| Compound | Space group | System | Method | Remark | Result |
|---|---|---|---|---|---|
| amorphous 81.7SiO₂–7.5Al₂O₃–10.8MgO (mol%) | - | - | an ML model of a learned potential | - | density 2.29 g/cm3 |
| hollandite BaTi₆O₁₂ | No. 87 | (3 1 0) surface plane | ML-r2SCAN+U | - | γ_surf 0.85 J m⁻² |
| orthorhombic Zn₃Cd₃Te₂Mo₂S₈ | No. 33 | v_S defect, in the growth that favours it most | ML-r2SCAN+rVV10 with HSE06 band edges | further charges may be stable | defect formation energy at mid-gap 2.03 eV |
| monoclinic Bi₂ZrO₅ | No. 5 | - | ML-r2SCAN+rVV10 | - | mh* 1.74 mₑ |
| orthorhombic ZrP₂Se₇ | No. 60 | - | ML-r2SCAN+rVV10 | without LO-TO splitting | top zone-centre optical mode 504 1/cm |
| monoclinic KAgTiS₃ | No. 11 | - | ML-r2SCAN+rVV10 | - | electron band mass 1.51 mₑ |
| orthorhombic SrMg₂MnSe₄ | No. 63 | - | ML-r2SCAN | without LO-TO splitting | top zone-centre optical mode 299 1/cm |
| trigonal KCuIn₂O₄ | No. 164 | - | ML-r2SCAN+U | - | shear modulus 42.4 GPa |
| MgHg9Pt12Rh2 | I4/mmm | - | ML-optB86b-vdW | - | estimated band gap Eg 0.00 eV |
| MgCd3Te4 | P-43m | - | ML-HSE06 | - | estimated band gap Eg 1.97 eV |
| YB₂(10−11)–Tl(0001) interface | - | - | ML-r2SCAN+rVV10 | this method failed a lab check | work of separation 1.39 J m⁻² |
| orthorhombic ZrInTe₁₆Pd₃ | No. 63 | - | ML-vdW-DF-cx | - | estimated band gap Eg 0.00 eV |
| trigonal RhPdGa₂ | No. 164 | - | ML-r2SCAN+rVV10 | - | estimated band gap Eg 0.00 eV |
| hexagonal ZnMnCo₃Ge | No. 186 | - | ML-r2SCAN+rVV10 | - | estimated band gap Eg 0.00 eV |
| V-doped Pt at 600 K | - | - | ML-r2SCAN | - | Gibbs energy of GB segregation 0.00 eV |
| P3121 GeO2(10-10) on Fm-3m InTe(110) | - | - | ML-r2SCAN+rVV10 | this method failed a lab check | work of separation 1.28 J m⁻² |